These calculated values have been blurred a little, so none is exact

Within approximate HSE06, the Ca_Hf-Lu_Hf pair in monoclinic HfO2 (remark: the host may rearrange around Ca_Hf–Lu_Hf(0); the host may rearrange around Ca_Hf(0)) is found to have a neutral complex dissociation energy of 0.3 eV.